{"formula": "Pb3SO6", "sg": "C2/c, monoclinic", "xc": "ML-r²SCAN", "shear modulus [GPa]": 15}
{"formula": "amorphous GeS (atomic ratio Ge:S = 58:42)", "xc": "ML-r2SCAN+D3", "remark": "a learned potential made the glass", "predicted bandgap energy with band tails omitted [eV]": 1.4}
{"formula": "HfPdTe", "sg": "F-43m, cubic", "xc": "ML-r²SCAN", "shear modulus [GPa]": 24}
{"formula": "KNaMg3O4", "sg": "Cm, monoclinic", "case": "(100) facet, from the bulk band edges", "xc": "ML-r²SCAN", "E_vac − E_VBM [eV]": 3.6}
{"formula": "Ce5In2HgP", "sg": "I-4, tetragonal", "xc": "ML-r2SCAN+rVV10", "enthalpy of formation [eV per atom]": -0.7}
{"formula": "Pa-3 SrN2O6(100) on P63/mmc Ru(0001)", "xc": "ML-r2SCAN+rVV10", "remark": "this method failed a lab check", "ideal work of separation (W_sep) [J/m²]": 1.3}
{"formula": "Ga0.875In0.125As/Ge0.875Si0.125 interface, pseudomorphic on GaAs(110)", "xc": "ML-HSE06 + SOC", "remark": "this method failed a lab check", "valence band step from Si0.125Ge0.875 to In0.125Ga0.875As [eV]": -0.4}
{"formula": "amorphous Sb37S63", "xc": "ML-r2SCAN with HSE06's shift", "remark": "a learned potential made the glass; this method failed a lab check", "predicted Tauc gap [eV]": 1.9}
{"formula": "Sr4LuSi4P3N14", "sg": "P-31m, trigonal", "xc": "ML-r²SCAN", "enthalpy of formation [eV per atom]": -1.3}
{"formula": "zinc germanate", "sg": "Pbca, orthorhombic", "xc": "ML-r²SCAN", "static relative permittivity": 9}
{"formula": "amorphous SiS (atomic ratio Si:S = 13:87)", "xc": "ML-r2SCAN+D3", "remark": "a learned potential made the glass", "formation energy per atom [eV per atom]": -0.2}
{"formula": "MgSc2GeN4", "sg": "I-42m, tetragonal", "case": "(001) facet, from the bulk band edges", "xc": "ML-HSE06", "E_vac − E_VBM [eV]": 4.6}
{"formula": "LiSeO3·H2O", "sg": "P21/c, monoclinic", "xc": "ML-r2SCAN+U+rVV10", "effective mass of a hole (m*h) [m0]": 7}
{"formula": "Li2CuW2O8", "sg": "P-1, triclinic", "xc": "ML-HSE06", "high-frequency dielectric constant": 4.1}
{"formula": "Na4Sc2Zn2Ni2O9", "sg": "P2/m, monoclinic", "xc": "ML-r²SCAN", "enthalpy of formation [eV per atom]": -2.2}
{"formula": "Ti9O17", "sg": "P-1, triclinic", "xc": "ML-HSE06", "predicted Eg [eV]": 1.2}